Q: What does ML-HSE06+SOC give for Si0.84375Ge0.15625/InAs on GaAs(001) (remark: this method failed a lab check)?
A: The valence band offset ΔEv (positive if lower in InAs) is -0.35 eV.

Q: What does ML-HSE06+SOC give for the junction between Zn0.3125Cd0.6875Se and AlAs0.5Sb0.5 (substrate: In0.375Al0.625As(001)) (remark: this method failed a lab check)?
A: The valence band offset ΔEv (positive if lower in AlAs0.5Sb0.5) is -0.94 eV.

Task: estimate the ML-HSE06+SOC result for Al0.6875Ga0.3125As0.1875P0.8125/Al0.625Ga0.375As on GaAs(001) (remark: this method failed a lab check).
Answer: valence band offset ΔEv (positive if lower in Al0.625Ga0.375As) -0.29 eV

Task: estimate the ML-HSE06+SOC result for In0.4375Al0.5625As0.375Sb0.625/In0.9375Al0.0625As0.6875Sb0.3125 on AlAs0.25Sb0.75(001) (remark: this method failed a lab check).
Answer: valence band offset ΔEv (positive if lower in In0.9375Al0.0625As0.6875Sb0.3125) -0.07 eV

Task: estimate the ML-HSE06+SOC result for CdS0.625Se0.375/ZnSe0.8125Te0.1875 on ZnTe(001) (remark: this method failed a lab check).
Answer: valence band offset ΔEv (positive if lower in ZnSe0.8125Te0.1875) -0.66 eV

Q: What does ML-HSE06+SOC give for the junction between In0.1875Ga0.8125As and In0.3125Al0.25Ga0.4375As (substrate: InP(001)) (remark: this method failed a lab check)?
A: The valence band offset ΔEv (positive if lower in In0.3125Al0.25Ga0.4375As) is 0.18 eV.

Task: estimate the ML-HSE06+SOC result for the junction between Si0.84375Ge0.15625 and AlAs (substrate: Al0.375Ga0.625As(001)) (remark: this method failed a lab check).
Answer: valence band offset ΔEv (positive if lower in AlAs) 0.57 eV

Task: estimate the ML-HSE06+SOC result for the junction between In0.125Ga0.875As0.125Sb0.875 and Al0.375Ga0.625As0.4375Sb0.5625 (substrate: GaSb(001)) (remark: this method failed a lab check).
Answer: valence band offset ΔEv (positive if lower in Al0.375Ga0.625As0.4375Sb0.5625) 0.23 eV

Q: What does ML-HSE06+SOC give for the junction between CdS and Cd0.25Mg0.75S0.4375Se0.5625 (substrate: InP(110)) (remark: this method failed a lab check)?
A: The valence band offset ΔEv (positive if lower in Cd0.25Mg0.75S0.4375Se0.5625) is 0.18 eV.

Q: What does ML-HSE06+SOC give for the junction between Si0.125Ge0.78125Sn0.09375 and In0.875Ga0.125P (substrate: In0.375Ga0.625As(001)) (remark: this method failed a lab check)?
A: The valence band offset ΔEv (positive if lower in In0.875Ga0.125P) is 0.96 eV.

Q: What does ML-HSE06+SOC give for the junction between MgTe and AlAs0.3125P0.6875 (substrate: GaAs(110)) (remark: this method failed a lab check)?
A: The valence band offset ΔEv (positive if lower in AlAs0.3125P0.6875) is 0.33 eV.

Task: estimate the ML-HSE06+SOC result for the junction between GaAs and In0.25Al0.0625Ga0.6875P (substrate: GaAs(001)) (remark: this method failed a lab check).
Answer: valence band offset ΔEv (positive if lower in In0.25Al0.0625Ga0.6875P) 0.41 eV